Machine-learning estimates, not calculations

Within ML-estimated r²SCAN+rVV10, WO3(−101) (monoclinic tungsten trioxide structure) with a Pt(001) overlayer (remark: this method failed a lab check: a work of adhesion's change between two substrates) is found to have a work of separation of 0.63 J/m².
SrWO4(001) [I41/a]/HoN(100) [Fm-3m] was studied in ML-estimated r²SCAN+rVV10, where its work of separation equals 0.76 J/m².
YB2(10-11) [P6/mmm]/MoO2(001) [P42/mnm] was studied in ML-estimated r²SCAN+rVV10, where its work of separation equals 3.41 J/m².
Within ML-estimated r²SCAN+rVV10, Pa-3 RuS2(100) on Fd-3m La2Sn2O7(100) is found to have a work of separation of 1.19 J/m².
Within ML-estimated r²SCAN+rVV10, CaNb2O6(010) [Pbcn]/ZrO2(110) [Fm-3m] is found to have a work of separation of 1.96 J/m².
AlSb(110) [F-43m]/RbTbS2(10-14) [R-3m] was studied in ML-estimated r²SCAN+rVV10, where its work of separation equals 0.5 J/m².
LiGaO2(100) (β-NaFeO2 structure) with a Be(0001) overlayer was studied in ML-estimated r²SCAN+rVV10 (remark: this method failed a lab check: a work of adhesion's change between two substrates), where its work of separation equals 1.8 J/m².
Pnma Ni2Ge(001) on R-3 MgTiO3(01-12) was studied in ML-estimated r²SCAN+rVV10 (remark: this method failed a lab check: work of separation), where its work of separation equals 1.5 J/m².
Rb2HgO2(001) [I4/mmm]/Xe(100) [Fm-3m] was studied in ML-estimated r²SCAN+rVV10, where its work of separation equals 0.1 J/m².
Within ML-estimated r²SCAN+rVV10, HfSi2(001) [Cmcm]/SrSn2As2(0001) [R-3m] is found to have a work of separation of 0.92 J/m².
NbRu(110) [P4/mmm]/TaGe2(0001) [P6222] was studied in ML-estimated r²SCAN+rVV10, where its work of separation equals 4.11 J/m².
Within ML-estimated r²SCAN+rVV10, PtS(101) [P42/mmc]/BaZrO3(110) [Pm-3m] is found to have a work of separation of 0.97 J/m².